Values estimated by a neural network for known or invented materials (not first-principles results).

We ran ML-r2SCAN+rVV10 with HSE06 band edges on monolayer WSe2 on RuO2(110) (remark: this method failed a lab check) and found that its n-type Schottky barrier is 1.63 eV.
We ran ML-LDA on orthorhombic CoTaSi (space group Pnma) and found that its formation enthalpy is -0.82 eV/atom.
When orthorhombic WScC₂ (110) (space group Pnma) is calculated with ML-r2SCAN, the work function is 3.88 eV.
When cubic In₄SiS₄ (space group Pa3̄) is calculated with ML-r2SCAN, the m_e* is 0.206 m_0.